Output of a DFT surrogate for possibly hypothetical materials (not calculations):

## HfP2Se6 (space group P-31c)
ML-r²SCAN+rVV10 results
elastic constant C11: 66 GPa